Estimates from a network trained on simulations for known or invented materials (not simulated directly):

ML-hybrid DFT (HSE06) predicts that La2Sn4O11 (Pm-3m) has a predicted energy gap of 3.51 eV.
ML-r²SCAN+rVV10 gives Rb3SbCl6 (P4_2/m) a formation energy of -1.87 eV atom⁻¹.